ML-hybrid DFT (HSE06) gives the Pt_Se defect in monoclinic CsTeSe3 [P21/c] (remark: further charges may be stable) a (+1/0) CTL above the VBM of 0.10 eV.
ML-DFT (r2SCAN) predicts that TaNi2 on ZnSe(110) has an interfacial energy per unit area (γ_int) of 1.30 J/m^2.